# Predictions of a model fitted to DFT for known or invented materials (not first-principles results)

| formula | symmetry | case | theory | remark | result |
|---|---|---|---|---|---|
| Zr₃Al(105) | I4/mmm, tetragonal | - | ML-r²SCAN | - | r²SCAN adsorption energy of H₂O -1.11 eV |
| K₃BSe₃ | P2₁/m, monoclinic | native B interstitial | ML-r²SCAN+rVV10 with HSE06 band edges | further charges may be stable | (0/1−) charge transition level above the VBM 2.07 eV |
| gadolinium tantalate (001)/copper(I) chloride (110) interface | - | - | ML-r²SCAN+rVV10 | this method failed a lab check | work of interfacial separation 0.63 J/m2 |
| CoPt (001)/antimony selenide (100) | - | - | ML-r²SCAN+rVV10 with HSE06 band edges | this method failed a lab check | Schottky barrier height for electrons 0.72 eV |
| P-3m1 La2O3(0001) on P63/mmc AuSn(0001) | - | - | ML-r²SCAN+rVV10 | this method failed a lab check | work of interfacial separation 0.84 J/m2 |
| CoTcNi₁₄Pt(110) | P4/mmm, tetragonal | - | ML-RPBE | - | E_ads(C) from RPBE 1.62 eV |
| Al₀.₈₁₂₅In₀.₁₈₇₅N/zinc oxide, strained to GaN (0001) | - | - | ML-HSE06 with spin–orbit coupling | this method failed a lab check | conduction band offset (ZnO relative to In₀.₁₈₇₅Al₀.₈₁₂₅N) -0.71 eV |
| Ca₂SnAs₂ | P2₁/c, monoclinic | - | ML-HSE06 | - | predicted band-gap energy 0.77 eV |